Machine-learning estimates.

compound & symmetry & system & method & remark & result \\
\hline
AgKNaSb & P2_1/m & Sb_Na + Na_Sb antisite pair, charge: 0 & ML-r2SCAN+rVV10 & - & energy to exchange two nearby atoms 2.41 eV \\
Fe2MnO24P6Ti3 & P1 & - & ML-r2SCAN+U and HSE06 & - & static dielectric constant 10.9 \\
AlBr6Cs3 & Pna2_1 & point defect Vac_Cs & ML-DFT-HSE06 & further charges may be stable & transition level above valence band (0/-1) 0.99 eV \\
In0.875Ga0.125As/MgSe0.4375Te0.5625 on ZnTe(001) & - & - & ML-HSE06 with spin–orbit coupling & this method failed a lab check & electron barrier from the first layer into the second 1.58 eV \\
HfTeW2 & Cmcm & (010) slab & ML-DFT-r2SCAN & - & work function 3.87 eV \\
GeO2(100) [P4_2/mnm] with a HfO2(001) [P4_2/nmc] overlayer & - & - & ML-r2SCAN+rVV10 & this method failed a lab check & work of separation 1.56 J/m² \\
AgBrCl6Mn & C2 & - & ML-r2SCAN+U+rVV10 & - & electron effective mass 4.1 m_e \\
glassy Ca0.6Si0.4O1.2N0.13 & - & - & ML-r2SCAN+rVV10 & a learned potential made the glass & density 2.92 g/cm³ \\
MnO11P4 & Cmme & (112) slab, from the bulk band edges & ML-r2SCAN+U & - & ionization potential 7.02 eV \\
Au in Al at 450 K & - & - & ML-DFT-r2SCAN & - & free energy of segregation to grain boundaries -0.46 eV \\
glassy Ge51As10Te39 (at.%) & - & - & ML-DFT-HSE06 & a learned potential made the glass & predicted gap without tail states 1.27 eV \\
amorphous Ti0.8Mg0.2O1.8 on GaN & - & - & ML-r2SCAN with hybrid band edges & a learned potential made the glass; this method failed a lab check & electron barrier 0.75 eV \\
B6Hf2Ta3 & Cmmm & (010) slab & ML-DFT-r2SCAN & - & surface energy 3.36 J/m2 \\
B2C9MgSi2 & Cm & migration of the Mg vacancy, ion charge: 2, path: the easiest & ML-r2SCAN on a learned potential's paths & - & migration barrier 1.04 eV \\
amorphous SiO2/HfO2 with an oxide layer of 50% Ac and 50% Mo & - & - & ML-DFT-r2SCAN & a learned potential made the glass; this method failed a lab check; the HfO2 is largely crystalline & threshold shift -0.459 V \\
GaN(100) [F-43m]/KMnF3(100) [Pm-3m] stack & - & - & ML-r2SCAN+rVV10 with HSE06 band edges & - & valence offset (film less substrate) 0.39 eV \\
Gd3NbO7(010) [Cmcm]/Cu2CdGeSe4(001) [I-42m] stack & - & - & ML-r2SCAN+rVV10 with HSE06 band edges & 4f levels left out & valence offset (film less substrate) -1.84 eV \\
SnTe & Pnma, orthorhombic & terbium dopant on a tin site & ML-DD-RSH-CAM & further charges may be stable; 4f levels left out & transition level above valence band (0/-1) 0.59 eV \\
Ca0.5Pb0.5TiO3/SrSnO3 on LaAl0.75Ga0.25O3(001) & - & - & an ML model of a dielectric-dependent hybrid with spin–orbit coupling & this method failed a lab check & electron barrier from the first layer into the second 0.47 eV \\
AgF5Ni & Pmm2 & - & ML-PBEsol+U & - & static dielectric constant 7.4 \\
Cu2CoF6 & P4/mnc & - & ML-DFT-r2SCAN & - & electron effective mass 5.0 m_e \\
C10H12CdN10O4Se2 & P21/c & - & ML-r2SCAN+rVV10 & - & electron effective mass 7.8 m_e \\
Ca2AlGePbAu8 & Pmmn & - & ML-DFT-PBEsol & - & formation energy -0.44 eV/atom \\
BeC4O5Ru & P2_13 & - & ML-DFT-HSE06 & - & predicted band gap 4.75 eV \\
CaIInTe & R3m & - & ML-DFT-HSE06 & - & predicted band gap 2.04 eV \\
glassy Sb34S66 (at.%) & - & - & ML-DFT-HSE06 & a learned potential made the glass & predicted gap without tail states 2.04 eV \\
Fm-3m MgSe(100) on Fm-3m ZrO2(110) & - & - & ML-r2SCAN+rVV10 with HSE06 band edges & - & valence offset (film less substrate) 2.46 eV \\
Cu(111) [Fm-3m] with a RbF(100) [Fm-3m] overlayer & - & - & ML-r2SCAN+rVV10 & this method failed a lab check & work of separation 0.47 J/m² \\
CoF6Zn & R-3 & - & ML-r2SCAN+U and HSE06 & - & electronic permittivity 3.04 \\
Sr3Sc2O7 & I4/mmm & - & ML-DFT-r2SCAN & - & plasma frequency 1.79 eV \\
AuF6Pd & P-1 & (001) slab, from the bulk band edges & ML-DFT-HSE06 & - & ionization potential 9.62 eV \\
AgAlY2 & Fm-3m & - & ML-DFT-r2SCAN & - & plasma frequency 3.15 eV \\